Calculated results with some random noise added

We ran approximate HSE06 hybrid DFT on Zn(Al)–La(Al) in alpha-aluminum(III) oxide in R3̄c, no. 167 (remark: the host may rearrange around La_Al–Zn_Al(+2)) and found that its transition level above valence band (+2/+1) is 0.49 eV.
We ran approximate HSE06 hybrid DFT on C on Ga's site next to S on N's site in wurtzite GaN in P63mc (remark: the host may rearrange around C_Ga–S_N(0)) and found that its transition level above valence band (+1/0) is 3.27 eV.
We ran approximate HSE06 hybrid DFT on vanadium (V, which isn't a vacancy) on Si's site next to interstitial F in 4H-SiC in P63mc and found that its transition level above valence band (-1/-2) is 2.19 eV.